Estimated by a model fitted to DFT

Calculations on the Te(O)–Li(i) pair in m-ZrO2 with ML-predicted HSE06 (remark: shallow levels aren't counted) yield a charge-state transition level (7+/5+) referenced to the VBM of 0.51 eV.
Calculations on Lu on Hf's site next to interstitial vanadium (V, which isn't a vacancy) in HfO2 [Pca21] with ML-predicted HSE06 (remark: shallow levels aren't counted) yield a charge-state transition level (2-/3-) referenced to the VBM of 5.57 eV.
With ML-estimated HSE06, we obtain for the Cl(C)–Mn(Si) pair in 4H-SiC a pairing energy (Cl(C)⁰ + Mn(Si)⁻ ⇌ (Cl(C)-Mn(Si))⁻, positive means attraction) of 1.33 eV.
With estimated HSE06, we obtain for the Sn(Si)–Sn(Si) pair in beta-Si3N4 a pairing energy (Sn(Si)²⁻ + Sn(Si)²⁻ ⇌ (Sn(Si)-Sn(Si))⁴⁻, positive means attraction) of -1.24 eV.